ML-r²SCAN gives WBa2N3 (space group P-1, no. 2) (at 300 kelvin) a lattice thermal conductivity along the c axis of 2.72 W m-1 K-1.
ML-r²SCAN gives SnPdS2 (space group Pmmm, no. 47) a phonon contribution to the Helmholtz free energy (T = 200 K) of 8.2 meV/atom.
ML-r²SCAN with HSE06's shift gives a-La0.75Zr0.15B0.1O0.854N0.481 (remark: a learned potential made the glass; this method failed a lab check) a n at 633 nm of 2.327.
ML-r²SCAN predicts that Zn2Pd4FeGe (space group P4/mmm, no. 123) has a volume magnetization μ_0M of 0.070 T.